Calculated results with some random noise added

* α-Al2O3, first-neighbour pair formed by one Zr atom in place of a host Al atom and F substituting for O: approximate HSE06 binding energy (attraction positive) for F_O(+1) + Zr_Al(+1) → F_O–Zr_Al(+2) -0.6 eV
* monoclinic HfO2, S atom occupying an O site beside C replacing an O atom: approximate HSE06 (remark: C_O–S_O(+6) may not be converged; C_O–S_O(+4) may not be converged; a level of C_O–S_O may be missing) charge transition level (+6/+4) below the conduction band minimum 3.76 eV
* wurtzite GaN, As-on-N substitution immediately neighbouring a single Mn atom replacing Ga: approximate HSE06 binding energy of the pair in charge state +2 1.17 eV
* diamond cubic Si, complex of a vacant Si site and interstitial H: approximate HSE06 (remark: the host may rearrange around v_Si(-2)) Fermi-level-dependent binding energy at the conduction band's bottom 1.28 eV